Machine-learning estimates, not calculations

## film of zinc-blende BeTe (110) on rhombohedral RbLuS2 (0001)
surrogate r2SCAN+rVV10 results
work of separation (WoS): 0.21 J/m2

## Fm-3m Pd(100) on Fd-3m Si(111)
surrogate r2SCAN+rVV10 results
remark: this method failed a lab check: work of separation
work of separation (WoS): 4.07 J/m2